Machine-learning estimates, not calculations

## R-3c Ti2O3(11-20)/Fm-3m LaTe(100)
ML-estimated r2SCAN+rVV10 results
interfacial work of separation: 1.35 J m-2